formula	symmetry	functional	static dielectric constant ε0
GaYN₂	P3m1, No. 156	ML-B3LYP	16.9
Ba₃AlInSb₄	P1̄, No. 2	ML-HSEsol	17.8
Ba₂Ga₂O₅	Pbca, No. 61	ML-r2SCAN	12.9
ScTi₃Nb₃Cu₆O₁₅F₆	P1, No. 1	ML-r2SCANh	30.6
Ca₂Cu₂S₃	P6₃/mmc, No. 194	ML-r2SCAN and r2SCAN+rVV10	12.0
Ra₂U₃O₁₁	Cm, No. 8	ML-r2SCAN+U and HSE06	16.8
Be₄B₆O₁₂S	R3c, No. 161	ML-r2SCAN	6.50
MgV₂I₆	I4̄c2, No. 120	ML-r2SCAN+U+rVV10 and HSE06	5.60
Rb7Rh7C2F46	Pm	ML-r2SCAN and HSE06	5.13
Ra₃Eu₂Mn₂Ge₂O₁₂	P4̄2₁m, No. 113	ML-PBEsol+U	17.3
Sr2Cu2ZnO2S2	I4/mmm	ML-r2SCAN	18.8
Mg₄Sn₃O₁₀	C2, No. 5	ML-HSE06	9.9
Al₂InTe₃P	P2₁3, No. 198	ML-r2SCAN and r2SCAN+rVV10	10.8
BaLaCuTe₃	Pnma, No. 62	ML-r2SCAN and r2SCAN+rVV10	14.6
Sr₇MgW₈O₃₂	P1, No. 1	ML-B3LYP	9.3
Ba2Sr2AgF10	P1	ML-r2SCAN	9.0